Provenance: each value below was estimated by a machine-learned model emulating the named method, and none was calculated or measured. Some random noise has been added.

Next is the 1NN complex of an interstitial C atom with one Te atom in place of a host O atom in polar orthorhombic HfO2, where estimated HSE06 puts the binding energy (drop in energy from two distant neutral defects to one neutral pair) at 1.42 eV.
Using estimated r2SCAN, we find that the relaxed work of separation (impurity left on the energetically preferred surface) for Pt(111) on rutile-type GeO2(101) with a sheet density of 1.1e15 F atoms per cm² between them (remark: not checked against measurements) is 1.05 J/m2.
Method: estimated r2SCAN; property: relaxed work of separation (cost per unit area of detaching the film, with the impurity on the more favourable face); structure: the Au(001)-on-TaN-ended ε-Fe2N-type Ta2N(10-11) interface carrying 4.9 atoms/nm² of Mg (remark: not checked against measurements); value: 1.9 J/m2.
The pair stabilization energy (energy saved by combining two neutral defects into a neutral complex) for the nearest-neighbour pair of substitutional Zn on the Al site and a vacant La site in LaAlO3 (R-3c), according to estimated HSE06, is -0.51 eV.
[estimated HSE06] The binding energy for a defect pair in SiGe, ordered as zinc blende (the real alloy is random) with a single B atom replacing Ge next to Ni substituting for Si (remark: all defects neutral) is -0.28 eV.
Within estimated r2SCAN, the energy of segregation (dopant at the optimal interface site minus dopant in the semiconductor) for P substituting for Si at an interface site in the RhBi/Si(001) stack (remark: an idealized interface) comes to -0.83 eV.
Entry for the Co interstitial at the plane of contact between amorphous Al0.5Ca0.5O0.91N0.23 and Si3Ge(001) (remark: an idealized interface; a learned potential made the glass): estimated r2SCAN best-site segregation energy (interface minus semiconductor interior) = -0.46 eV.
When Sb(0001)/Mo-ended cubic perovskite-type SrMoO3(001) with 13.5 atoms/nm² of P between film and substrate (remark: not checked against measurements) is treated with estimated r2SCAN, the work of adhesion (energy per area to part the interface into relaxed surfaces, leaving the impurity where the energy is lower) is 0.3 J/m2.
The estimated HSE06 interstitial binding energy (relative to the existing neutral cluster and a distant neutral interstitial, positive if bound) for interstitial Mo added to a vacancy whose nearest neighbours include one Al in germanium is 2.4 eV.
For reference, the estimated r2SCAN segregation energy (dopant energy at the best interface site minus that inside the semiconductor) for one Mg atom in place of a host Si atom placed at the amorphous Al2Mg2O5-on-Si(001) interface (remark: an idealized interface; a learned potential made the glass) is -1.1 eV.
If you need the defect binding energy (pair and separate parts all uncharged, positive means bound) for Ba at a site normally held by Ge next to a single Ru interstitial in Ge, estimated HSE06 gives 2.1 eV.
The work of separation (relaxed, with the impurity staying on whichever surface gives the lower energy) for a film of Ta(110) on TiO2-ended cubic perovskite-type SrTiO3(001) with Mg at a coverage of 0.85 ML at the interface (remark: not checked against measurements), according to estimated r2SCAN, is about 1.5 J/m2.
When the Cr_i defect at the interface that Si(001) forms with amorphous Hf2La2O7 (remark: an idealized interface; a learned potential made the glass) is treated with estimated r2SCAN, the interface segregation energy (lowest-energy interface site minus semiconductor bulk site) is 0.4 eV.
The estimated r2SCAN data give the segregation energy per dopant atom for the Ta2B (relaxed from COD 1511330)/Si(001) interface with F at an interstitial site (remark: an idealized interface) as -0.82 eV.
